Estimated by a model fitted to DFT

Within ML-HSE06, the complex formed by niobium incorporated on the carbon sublattice and interstitial hydrogen in 4H-silicon carbide (remark: shallow levels aren't counted) is found to have a (−1/0) acceptor level above the valence band of 3.1 eV. The complex formed by nickel incorporated on the molybdenum sublattice and rhenium incorporated on the molybdenum sublattice in molybdenite (molybdenum disulphide) (space group P6<sub>3</sub>/mmc) was studied in ML-predicted HSE06, where its E<sub>b</sub> (Ni<sub>Mo</sub>[−1] + Re<sub>Mo</sub>[+1] ⇌ (Ni<sub>Mo</sub>-Re<sub>Mo</sub>)[0], > 0 is attractive) equals 0.42 eV. The complex formed by fluorine incorporated on the oxygen sublattice and tellurium incorporated on the oxygen sublattice in α-quartz silica (space group P3<sub>2</sub>21) was studied in surrogate HSE06, where its E<sub>b</sub> (F<sub>O</sub>[+1] + Te<sub>O</sub>[0] ⇌ (F<sub>O</sub>-Te<sub>O</sub>)[+1], > 0 is attractive) equals 0.95 eV. The complex formed by lanthanum incorporated on the scandium sublattice and tantalum incorporated on the scandium sublattice in cubic scandia (space group Ia-3) was studied in ML-estimated HSE06, where its E<sub>b</sub> (La<sub>Sc</sub>[0] + Ta<sub>Sc</sub>[+1] ⇌ (La<sub>Sc</sub>-Ta<sub>Sc</sub>)[+1], > 0 is attractive) equals 0.21 eV. C on O's site next to Sc on Al's site in theta-Al2O3 (space group C2/m) was studied in ML-predicted HSE06, where its E<sub>b</sub> (neutral pair from neutral constituents, > 0 is attractive) equals -0.11 eV. The complex formed by a vacancy on the oxygen sublattice and interstitial beryllium in ferroelectric orthorhombic hafnia was studied in estimated HSE06 (remark: shallow levels aren't counted), where its (+2/+4) transition level below the conduction band equals 3.13 eV. Within ML-HSE06, interstitial F next to interstitial Mn in wurtzite ZnO (space group P63mc) is found to have an E<sub>b</sub> (neutral pair from neutral constituents, > 0 is attractive) of 2.49 eV. Within surrogate HSE06, the complex formed by a vacancy on the boron sublattice and interstitial lithium in h-boron nitride (remark: shallow levels aren't counted) is found to have a (−1/0) acceptor level below the conduction band of 4.1 eV.